Estimates for ideal, clean interfaces

cobalt digermanide (110)/Sr2Nb5O9(001) junction; ML-estimated r2SCAN+rVV10; work of separation 1.75 J/m2
tin diselenide (0001)/AgScO2(0001) junction; ML-estimated r2SCAN+rVV10; work of separation 0.93 J/m2